1. Zn2Ge3C2N8 (space group No. 36): ML-r2SCAN (remark: without LO-TO splitting) top optical phonon 2196 cm-1
2. SrLaMnNbO6 (010) surface (space group No. 7), from the bulk band edges: ML-HSE06 ionization energy 5.61 eV
3. MgS0.4375Se0.5625/In0.625Al0.375As0.1875P0.8125 on InP(001): ML-HSE06 with spin–orbit coupling (remark: this method failed a lab check) hole barrier from the first layer into the second -1.53 eV
4. amorphous SiO2–Ta2O5–Al2O3 (62.1 mol% SiO2, 24.8 mol% Ta2O5, 13.1 mol% Al2O3): an ML model of a learned potential density 4.03 g/cm³
5. ordered Mg0.5Cd0.5S (1-10) surface (space group No. 1): ML-r2SCAN surface energy 0.53 J/m2
6. NaAgIrPbI7 (space group No. 87): ML-r2SCAN+D4 shear modulus 7.7 GPa
7. Nb3B4(001) [Immm]/MgSiN2(010) [Pna21]: ML-r2SCAN+rVV10 (remark: this method failed a lab check) work of separation 2.80 J/m²
8. barium calcium scandium oxide BaCaSc4O8 (space group No. 162), (0001) face, from the bulk band edges: ML-r2SCAN+U ionization energy 3.20 eV